Properties predicted by machine learning for materials that may not exist (not simulated directly)

When FrNp3O9 in P-1 is calculated with ML-r²SCAN+U shifted to the HSE06 gap, the lowest photon energy with direct absorption coefficient α$_{dir}$ ≥ 1 μm⁻¹ is 2.87 eV.